crystal, method, γ_int [J/m2]
CdSe(000-1) covered by Pd2B, ML-r²SCAN, 0.72
Cd2SeTe(110) covered by YNi3, ML-r²SCAN, -0.22
NiAs on AlAs(001), ML-r²SCAN, 1.04
CdZnTe2(110) covered by LaSi, ML-r²SCAN, -0.69
4H-SiC(000-1) covered by RuO2, ML-r²SCAN, -3.48
c-BN(110) covered by AuCu, ML-r²SCAN, 3.81
CdSe(10-10) covered by TaGe2, ML-r²SCAN, 1.15
H-terminated diamond(001) covered by Zr5Pb3, ML-r²SCAN, 1.13